Estimates for ideal, clean interfaces

ML-r2SCAN+rVV10 run on Ru(10-11) on a CaSb2O6(11-20) substrate (remark: this method failed a lab check: work of separation) finished: work of interfacial separation = 2.82 J m⁻²
ML-r2SCAN+rVV10 run on RbTbSe2(10-14) on a RbPrSe2(10-14) substrate finished: work of interfacial separation = 0.98 J m⁻²
ML-r2SCAN+rVV10 run on monoclinic MoO2(10-1) on a GaPO4(10-10) substrate (remark: this method failed a lab check: work of separation) finished: work of interfacial separation = 1.15 J m⁻²
ML-r2SCAN+rVV10 run on FePt(101) on a Hf2Ge(112) substrate finished: work of interfacial separation = 3.59 J m⁻²
ML-r2SCAN+rVV10 run on Li(111) on a Tm(0001) substrate finished: work of interfacial separation = 1.53 J m⁻²
ML-r2SCAN+rVV10 run on TiIr3(110) on a Zn2V2O7(021) substrate (remark: this method failed a lab check: work of separation) finished: work of interfacial separation = 2.35 J m⁻²
ML-r2SCAN+rVV10 run on trigonal SiO2(01-11) on a BaMg2Bi2(0001) substrate finished: work of interfacial separation = 1.76 J m⁻²
ML-r2SCAN+rVV10 run on ZrW2(110) on a MoSi2(101) substrate finished: work of interfacial separation = 4.83 J m⁻²
ML-r2SCAN+rVV10 run on Ima2 Ca2Ga2O5(010) on Pbcm TlF(100) finished: work of interfacial separation = 0.55 J m⁻²
ML-r2SCAN+rVV10 run on V5Si3(100) on a SrHCl(001) substrate (remark: this method failed a lab check: work of separation) finished: work of interfacial separation = 0.67 J m⁻²
ML-r2SCAN+rVV10 run on Mo(111) on a Ti5Al2C3(0001) substrate finished: work of interfacial separation = 4.07 J m⁻²
ML-r2SCAN+rVV10 run on ZrH2(101) on a Ba2ZnBi2(011) substrate (remark: this method failed a lab check: work of separation) finished: work of interfacial separation = 1.03 J m⁻²
ML-r2SCAN+rVV10 run on ZrNi3(10-11) on a Mg2Sn(110) substrate (remark: this method failed a lab check: work of separation) finished: work of interfacial separation = 2.82 J m⁻²
ML-r2SCAN+rVV10 run on CaZrO3(001) on an orthorhombic CsPbBr3(010) substrate finished: work of interfacial separation = 0.71 J m⁻²
ML-r2SCAN+rVV10 run on TaS2(0001) on a Mg(0001) substrate finished: work of interfacial separation = 1.53 J m⁻²
ML-r2SCAN+rVV10 run on FeNi(001) on an Ag(111) substrate finished: work of interfacial separation = 2.75 J m⁻²